Rough figures, taken from calculations and perturbed at random

Within approximate HSE06, a nearest-neighbor pair of an extra, interstitial O atom and F replacing an O atom in α-Al2O3 (remark: the host may rearrange around F_O–O_i(+1); F_O–O_i(-1) has rearranged away from the named sites) is found to have a transition level above valence band (+1/-1) of 2.39 eV.

Within approximate HSE06, phosphorus on the carbon site next to a carbon interstitial in diamond (remark: P_C–C_i(+1) is lower with its parts further apart; the host may rearrange around P_C–C_i(-1)) is found to have an energy of the +1/-1 transition above the valence band top of 2.42 eV.